Estimated by a model fitted to DFT

Q: What does estimated r2SCAN+rVV10 give for C15 YPt$_2$(110) on top of orthorhombic NiGe(101)?
A: The W$_{sep}$ is 3.2 J/m².

Q: What does estimated r2SCAN+rVV10 give for Au(111) on LaInO3(001) (orthorhombic perovskite structure) (remark: this method failed a lab check: a work of adhesion's change between two substrates)?
A: The W$_{sep}$ is 0.9 J/m².

Q: What does estimated r2SCAN+rVV10 give for tetragonal CoSn$_2$(101) on top of trigonal HfSe$_2$(0001) (remark: this method failed a lab check: work of separation)?
A: The W$_{sep}$ is 0.4 J/m².

Q: What does estimated r2SCAN+rVV10 give for cubic AlP(111)B on top of rhombohedral Bi$_2$Te$_3$(0001)?
A: The W$_{sep}$ is 0.3 J/m².